Calculated results with some random noise added

approximate HSE predicts that Zn at the Ga position paired with a P monovacancy in GaP (gallium(III) phosphide) has a (0/1-) charge transition level above the VBM of 1.23 eV.

approximate HSE gives Si on In's site next to Ti on In's site in bixbyite In2O3 in Ia-3 an E$_{bind}$ for Fermi energy at the conduction band edge (positive means attraction) of 0.09 eV.